Estimates, from a fitted model

Columns: ML-estimated Poisson's ratio σ; ML-estimated volume per atom [Å^3]; ML-estimated bulk modulus [GPa]
ZnBiBrO2, 0.30 18.82 48
W2N, 0.32 11.91 380
Ge12AsH7Br4, 0.26 21.2 19
Ti2IrO, 0.30 12.68 230
Ga0.5B0.5N, 0.23 8.81 250
Ce2BiIr5 (Cmcm), 0.35 18.90 170
Cr2GaHo, 0.26 17.49 90
Sn2Zn3, 0.29 21.2 57